{"formula": "Nb5Te2Br8", "sg": "C2/m", "xc": "ML-r2SCANh", "high-frequency dielectric constant": 7.31}